| Crystal | Space group | Theory | Result |
|---|---|---|---|
| orthorhombic Ra₃Fe₂InO₉ | C222, #21 | ML-r²SCAN | magnon bandwidth W 93 meV |
| Sr2Ir9P6 | P6/mmm | ML-r²SCAN | Drude plasma energy (maximum over directions) 3.57 eV |
| orthorhombic CuAuGa₂O₄ | Fmm2, #42 | ML-r²SCAN | polaron-renormalized electron effective mass 0.59 m₀ |
| tetragonal Pt₃InTe₂ | I4/mmm, #139 | ML-r²SCAN | bulk modulus 91 GPa |